ML estimates for known or invented materials (not first-principles results):

Formula & Space group & System & Method & Remark & Result \\
\hline
amorphous arsenic-selenium-sulfur (7 at.% As, 14 at.% Se and 79 at.% S) & - & - & ML-r²SCAN+rVV10 & a learned potential made the glass & mass density (ρ) 2.5 g/cm3 \\
hexagonal Zn(0001) on top of orthorhombic SrBr2(001) & - & - & ML-r²SCAN+rVV10 with HSE06 band edges & this method failed a lab check & n-type SBH 2.5 eV \\
Ba2UCr6CoO22 & No. 164 & - & ML-r²SCAN+U & without LO-TO splitting & highest optical phonon frequency at Γ 1003 cm-1 \\
I-42m Cu2CdSnS4(001) on F-43m LiZnN(100) & - & - & ML-r²SCAN+rVV10 with HSE06 band edges & - & valence band offset Ev(Cu2CdSnS4) − Ev(LiZnN) -0.6 eV \\
Tl(0001) on HfC(110) (rock salt structure) & - & - & ML-r²SCAN+rVV10 & this method failed a lab check & ideal work of separation (W_sep) 2.1 J m⁻² \\
Ga4GeO8 & No. 12 & (2 0 -1)-oriented surface & ML-RPBE & - & ΔE_H (RPBE) 0.6 eV \\
Eu-Fe-Ru compound EuFe5Ru & No. 156 & (01-12)-oriented surface & ML-DFT (r2SCAN) & - & surface energy σ 1.8 J m⁻² \\
Hg2In2Te & P42/mnm & - & ML-r²SCAN+rVV10 & - & estimated band gap 0.0 eV \\
VNbB4 & Immm & (013) surface & ML-DFT (r2SCAN) & - & surface energy σ 2.4 J m⁻² \\
Ag with Sb in solid solution (450 K) & - & - & ML-DFT (r2SCAN) & - & Gibbs free energy of grain boundary segregation -0.2 eV \\
Sc-Ni-Mn compound Sc4Ni3Mn & No. 44 & - & ML-DFT (r2SCAN) & - & K0 94 GPa \\
PtNiO3 (platinum nickel oxide) & No. 161 & F_O defect & ML-hybrid DFT (HSE06) & further charges may be stable & (0/+) defect level above the top of the valence band 1.7 eV \\
Nb-La-Zn compound NbLaZn2 & No. 225 & - & ML-DFT (r2SCAN) & - & estimated band gap 0.0 eV \\
body-centered tetragonal In(110) on top of orthorhombic Ca3AsN(100) & - & - & ML-r²SCAN+rVV10 with HSE06 band edges & this method failed a lab check & n-type SBH 1.0 eV \\
hexagonal PtSn(10-10)/γ-Bi2MoO6(110) & - & - & ML-r²SCAN+rVV10 & this method failed a lab check & separation work 0.7 J m⁻² \\
Ca2Si5N8 & No. 111 & - & ML-hybrid DFT (HSE06) & - & estimated band gap 4.3 eV \\
Ba0.5Ca0.5SnO3/Ba0.5Pb0.5HfO3 on BiScO3(001) & - & - & an ML model of a dielectric-dependent hybrid+SOC & this method failed a lab check & conduction band offset Ec(Ba0.5Pb0.5HfO3) − Ec(Ba0.5Ca0.5SnO3) 1.3 eV \\
Ba2Sn(BF4)2F6 & No. 12 & (0 0 1)-oriented surface & ML-DFT (r2SCAN) & - & ionization energy 9.9 eV \\
a-Si24.4Ta7.7O67.9 & - & - & ML-DFT (r2SCAN) & a learned potential made the glass & form. energy -2.9 eV atom⁻¹ \\
Cd14SnTe16 & P-42m & carriers: holes & ML-HSE06 with spin-orbit coupling where it matters, averaged at 300 K, over all directions & - & direction-averaged hole mass from HSE06 0.5 m_0 \\
tungsten diselenide & No. 194 & F_Se defect, at the defect's most favorable μ limit & ML-r²SCAN+rVV10 with HSE06 band edges & further charges may be stable & formation energy ΔEf with the Fermi level at the center of the bandgap 1.9 eV \\
Ru4O5 (ruthenium oxide) & No. 137 & (1 1 1)-oriented surface & an ML model of the study of adsorption in HSE06 (starting from r²SCAN's structures) & - & CO adsorption energy (HSE06) -2.4 eV \\
RhTaO4 (rhodium tantalum oxide) & No. 19 & - & ML-DFT (r2SCAN) & without LO-TO splitting & highest optical phonon frequency at Γ 832 cm-1 \\
Ge0.875Sn0.125/Si0.0625Ge0.84375Sn0.09375 on Ge(110) & - & - & ML-HSE06+SOC & this method failed a lab check & valence band offset Ev(Ge0.875Sn0.125) − Ev(Si0.0625Ge0.84375Sn0.09375) 0.1 eV \\
amorphous nickel-hydrogen (72 at.% Ni and 28 at.% H, density 2.279 g/cm³) & - & - & ML-r²SCAN+rVV10 & a learned potential made the glass & energy of formation from the elements 0.2 eV atom⁻¹ \\
amorphous Si52Ta30Al18 oxynitride with 38% N & - & - & ML-hybrid DFT (HSE06) & a learned potential made the glass & estimated Eg (with band tails) 3.4 eV \\
lutetium thiophosphate & No. 2 & (0 0 1)-oriented surface, from the bulk band edges & ML-hybrid DFT (HSE06) & - & ionization energy 7.1 eV \\
ErHfScNb2Ru2 & P4/mmm & (113) surface & ML-DFT (r2SCAN) & - & work function φ 3.6 eV \\
BiRu2O6 (bismuth ruthenium oxide) & No. 162 & (0001)-oriented surface & ML-RPBE & - & ΔE_O (RPBE) 2.6 eV \\
Ca-Zn-Ga compound Ca4Zn2Ga & No. 166 & (01-18)-oriented surface & an ML model of the study of adsorption in HSE06 (starting from r²SCAN's structures) & - & nitrogen adsorption energy calculated with the HSE06 hybrid functional -1.1 eV \\
Pd-Cu compound Pd2Cu7 & No. 162 & - & ML-DFT (r2SCAN) & - & formation enthalpy -0.1 eV atom⁻¹ \\
AlxGa1−xAs (x = 0.625)/GaAs1−xPx (x = 0.875), coherently strained to (110)-oriented GaAs & - & - & ML-HSE06+SOC & this method failed a lab check & conduction band offset Ec(GaAs0.125P0.875) − Ec(Al0.625Ga0.375As) -0.1 eV \\